Task: estimate the ML-r²SCAN result for Er3Zr3In15GaCo11 (No. 189).
Answer: DOS at EF 0.469 per eV per atom

Q: What does ML-r²SCAN give for TiMn2Pt (No. 40)?
A: The ε2 at 5 eV excluding the intraband (Drude) term is 9.2.

Task: estimate the ML-HSE result for the (001) surface of Pr2SiO4S (Pbcm) (from the bulk band edges) (remark: 4f levels left out).
Answer: electron affinity 1.53 eV

Q: What does ML-r²SCAN+rVV10 give for W(110) on Li2CO3(001) (zabuyelite structure) (remark: this method failed a lab check)?
A: The work of adhesion (capped at twice the metal surface energy) is 0.53 J/m2.